| Formula | Space group | Method | Cohesive energy [eV/atom] |
|---|---|---|---|
| silver tungstate | Fd-3m | ML-r2SCAN meta-GGA | 4.93 |